Surrogate-model predictions

estimated r2SCAN+rVV10 gives PrOCl(001) (P4/nmm)/HgI2(001) (P4_2/nmc) an interface separation energy of 0.19 J m-2.
estimated r2SCAN+rVV10 gives Y2Ge2O7(001) (P4_32_12)/PbS(100) (Fm-3m) an interface separation energy of 0.63 J m-2.
estimated r2SCAN+rVV10 predicts that Ta2O5(100) (C2/c)/ZnAl2O4(111) (Fd-3m) has an interface separation energy of 2.27 J m-2.
estimated r2SCAN+rVV10 gives YPt3(110) (Pm-3m)/SrCN2(01-12) (R-3m) (remark: this method failed a lab check: work of separation) an interface separation energy of 1.52 J m-2.
estimated r2SCAN+rVV10 gives Tl(10-11) (P6_3/mmc)/Pt2Ge3(100) (Pnma) an interface separation energy of 1.79 J m-2.
estimated r2SCAN+rVV10 predicts that ZrGe(001) (Pnma)/TaSe3(001) (P2_1/m) has an interface separation energy of 1.09 J m-2.
estimated r2SCAN+rVV10 gives I4/mmm ZrH2(112) on I4/mmm Gd2BiO2(001) an interface separation energy of 1.65 J m-2.
estimated r2SCAN+rVV10 gives Ir(001) in contact with BaO-terminated BaSnO3(001) (cubic perovskite type) (remark: this method failed a lab check: a work of adhesion's change between two substrates) a work of interfacial separation per unit area of 1.02 J m-2.